Rough figures, taken from calculations and perturbed at random

compound, symmetry, system, method, remark, result
monoclinic HfO2, P21/c, Cu_i interstitial, approximate HSE06, -, (+3/+2) level measured from the valence band maximum 0.23 eV
beta-Ga2O3, C2/m, Sn_Ga substitutional defect adjacent to a vacancy left by a missing Ga atom, approximate HSE06, Sn_Ga–v_Ga(+2) can rearrange into a lower defect; the host may rearrange around Sn_Ga–v_Ga(+2); Sn_Ga–v_Ga can rearrange into a lower defect, transition level above valence band (+2/0) 1.36 eV